Output of a DFT surrogate for known or invented materials.

## InGaN₂(110) [wurtzite (10-10)]/TaN(101̄0) (P6̄m2)
ML-r2SCAN+rVV10 results
remark: this method failed a lab check
work of separation: 1.61 J/m^2

## ZnS₀.₀₆₂₅Te₀.₉₃₇₅/Cd₀.₉₃₇₅Mg₀.₀₆₂₅Se₀.₈₁₂₅Te₀.₁₈₇₅ heterojunction (substrate: MgS₀.₀₆₂₅Se₀.₉₃₇₅(001))
ML-HSE06+SOC results
remark: this method failed a lab check
conduction-band edge of Cd₀.₉₃₇₅Mg₀.₀₆₂₅Se₀.₈₁₂₅Te₀.₁₈₇₅ above that of ZnS₀.₀₆₂₅Te₀.₉₃₇₅: -1.27 eV

## NaCaBe₂(BiO₃)₂F (space group Cc)
ML-DFT (r2SCAN) results
electronic contribution to the dielectric constant from r2SCAN: 4.10

## YbCoSn (space group Pnma)
ML-DFT (r2SCAN) results
plasma energy ħω_p: 1.52 eV

## Ba₂PtZn(022̄1) slab (space group R3m)
ML-DFT (r2SCAN) results
work function Φ: 2.42 eV

## amorphous Hf76Ta18Si6 oxide
ML-r2SCAN+rVV10 results
remark: a learned potential made the glass
density (d): 8.77 g/cm³

## FeS₂Sb₃(001) slab (space group Cmmm)
ML-RPBE results
N adsorption energy (RPBE): 1.39 eV

## SnZn₃ (space group P2₁/m)
ML-r2SCAN+rVV10 results
bulk modulus: 66 GPa

## CuMgAlTe3 (space group Cc), Sb on Te's site
ML-hybrid DFT (HSE06) results
remark: further charges may be stable
(+1/0) level relative to the valence band maximum: 0.04 eV

## a-Zr₂₀.₄₆Si₉.₉Ta₁.₉₈Hf₀.₆₆O₆₇
ML-DFT (r2SCAN) results
remark: a learned potential made the glass
zero-frequency dielectric constant: 15.3

## a-GeSiSe (atomic ratio Ge:Si:Se = 13:14:73)
an ML model of a learned potential results
mass per unit volume: 3.51 g/cm³

## largely disordered Ag3Ru on amorphous ZrO2
ML-DFT (r2SCAN) results
remark: a learned potential made the glass
unrelaxed work of adhesion: 0.98 J/m^2